Estimates, from a fitted model

# ML-estimated static permittivity
O20Pr12Zr: 23.2
P4/nmm K3MoFO4: 6.7
NiIr0.03W0.97O4: 13.4
Al3Cu3Rh3S10: 13.3
MnNiO2: 15.2
CS3Zn: 9.7
Sr5Ta3.8Nb0.2O15: 34.9
Ga2PbSO3: 19.8
Tl6Bi4Mo3O18: 22.6
O6TaYZr: 24.3
I-43d La4Si3O12: 13.8
P-1 Zn2CuAs1.6P0.4O8: 8.2
BiHoO3: 32.1
tetragonal Cu2O3Pr2Se2 (I4/mmm, No. 139): 20.8
Cl2H11InO6: 6.4
BaAl2H2O5: 9.7
Pnma LaTbS3: 20.5
Nd2MnTiCo2O9: 22.2
CaO11P4: 5.8
C2/m Na4NiSeO6: 7.4
F11FeMnNa2Zn: 6.4
Ge3SnO8: 14.0
VCdLaS5: 17.7
BaO6PbTi2: 327